Surrogate-model predictions

{"compound": "monoclinic ZrO2", "space_group": "P21/c", "system": "Hf on Zr's site next to Se on O's site", "method": "surrogate hybrid DFT (HSE06)", "complex binding energy (positive means attraction) for Hf_Zr^× + Se_O^•••• ⇌ (Hf_Zr-Se_O)^•••• [eV]": 0.05}
{"compound": "diamond cubic Si", "space_group": "Fd-3m", "system": "Ag on Si's site next to Se on Si's site", "method": "ML-estimated hybrid DFT (HSE06)", "complex binding energy (positive means attraction) for Ag_Si^× + Se_Si^•• ⇌ (Ag_Si-Se_Si)^•• [eV]": 1.24}
{"compound": "monoclinic HfO2", "system": "boron-for-hafnium substitution paired with a scandium-for-hafnium substitution", "method": "ML-predicted hybrid DFT (HSE06)", "complex binding energy (positive means attraction) for B_Hf′′ + Sc_Hf′ ⇌ (B_Hf-Sc_Hf)′′′ [eV]": -0.19}
{"compound": "wurtzite GaN", "space_group": "P63mc, no. 186", "system": "fluorine-for-nitrogen substitution paired with an yttrium-for-gallium substitution", "method": "ML-predicted hybrid DFT (HSE06)", "complex binding energy (positive means attraction) for p-type limit, E_F = E_v [eV]": 0.51}
{"compound": "zinc-blende AsGa", "space_group": "F-43m, no. 216", "system": "indium-for-gallium substitution paired with an yttrium-for-gallium substitution", "method": "ML-predicted hybrid DFT (HSE06)", "complex binding energy (positive means attraction) for neutral defects [eV]": -0.03}
{"compound": "C", "space_group": "Fd-3m, no. 227", "system": "germanium substitutional paired with a strontium substitutional", "method": "ML-predicted hybrid DFT (HSE06)", "complex binding energy (positive means attraction) for neutral defects [eV]": 2.11}
{"compound": "bixbyite In2O3", "system": "manganese in an interstitial position paired with an oxygen self-interstitial", "method": "ML-hybrid DFT (HSE06)", "complex binding energy (positive means attraction) for Mn_i^••• + O_i^• ⇌ (Mn_i-O_i)^•••• [eV]": 0.04}
{"compound": "beta-N4Si3", "system": "magnesium-for-silicon substitution paired with a tin-for-silicon substitution", "method": "ML-predicted hybrid DFT (HSE06)", "complex binding energy (positive means attraction) for Mg_Si′′ + Sn_Si^× ⇌ (Mg_Si-Sn_Si)′′ [eV]": -0.11}
{"compound": "4H-SiC", "space_group": "P63mc", "system": "N on Si's site next to interstitial K", "method": "ML-predicted hybrid DFT (HSE06)", "complex binding energy (positive means attraction) for E_F = E_v + E_g/2 [eV]": 0.37}
{"compound": "alpha-quartz SiO2", "space_group": "P3221", "system": "interstitial Cr next to interstitial Na", "method": "ML-predicted hybrid DFT (HSE06)", "complex binding energy (positive means attraction) for Cr_i^• + Na_i^• ⇌ (Cr_i-Na_i)^•• [eV]": -0.94}
{"compound": "HfO4Zr", "space_group": "Pc, no. 7", "system": "iron-for-hafnium substitution paired with an iodine-for-oxygen substitution, ordered alloy phase", "method": "ML-predicted hybrid DFT (HSE06)", "complex binding energy (positive means attraction) for Fe_Hf′′ + I_O^• ⇌ (Fe_Hf-I_O)′ [eV]": 1.48}
{"compound": "beta-Ga2O3", "system": "tungsten-for-gallium substitution paired with hydrogen in an interstitial position", "method": "surrogate hybrid DFT (HSE06)", "complex binding energy (positive means attraction) for W_Ga^••• + H_i^• ⇌ (W_Ga-H_i)^•••• [eV]": -0.96}
{"compound": "α-Al2O3", "system": "silicon-for-aluminum substitution paired with a tungsten-for-aluminum substitution", "method": "surrogate hybrid DFT (HSE06)", "complex binding energy (positive means attraction) for Si_Al′ + W_Al′ ⇌ (Si_Al-W_Al)′′ [eV]": 1.29}
{"compound": "molybdenite (MoS2)", "space_group": "P63/mmc, no. 194", "system": "hafnium-for-molybdenum substitution paired with a lanthanum-for-molybdenum substitution", "method": "ML-estimated hybrid DFT (HSE06)", "complex binding energy (positive means attraction) for Hf_Mo^× + La_Mo^× ⇌ (Hf_Mo-La_Mo)^× [eV]": 0.81}